Estimated by a model fitted to DFT

ML-estimated r2SCAN+rVV10 predicts that Ir(111) bonded to CuAl2-structured W<sub>2</sub>B(101) (remark: this method has passed no lab check, and failed one on pairs that react) has an ideal work of separation of 5.57 J/m2.
ML-estimated r2SCAN+rVV10 predicts that the LaSF(001)/SrZn<sub>2</sub>As<sub>2</sub>(10-11) interface has an ideal work of separation of 0.81 J/m2.
ML-estimated r2SCAN+rVV10 predicts that the CoGa<sub>3</sub>(001)/KGa<sub>3</sub>(112) interface (remark: this method failed a lab check: work of separation) has an ideal work of separation of 2 J/m2.
ML-estimated r2SCAN+rVV10 gives Ca(111) on GeO2(100) (rutile structure) (remark: this method failed a lab check: a work of adhesion's change between two substrates) an ideal work of separation of 2.45 J/m2.
ML-estimated r2SCAN+rVV10 gives Fm-3m HoTe(100) on Fd-3m ZnGa2O4(100) (remark: this method failed a lab check: work of separation) an ideal work of separation of 2.32 J/m2.
ML-estimated r2SCAN+rVV10 gives the In(101)/Cr<sub>2</sub>O<sub>3</sub>(0001) interface (remark: this method failed a lab check: work of separation) an ideal work of separation of 1.33 J/m2.
ML-estimated r2SCAN+rVV10 predicts that Cr(110) on YB6(111) (calcium hexaboride structure) (remark: this method has passed no lab check, and failed one on pairs that react) has an ideal work of separation of 3.44 J/m2.
ML-estimated r2SCAN+rVV10 predicts that the Ni<sub>3</sub>Sn<sub>4</sub>(100)/trigonal SiO<sub>2</sub>(10-10) interface (remark: this method failed a lab check: work of separation) has an ideal work of separation of 2.17 J/m2.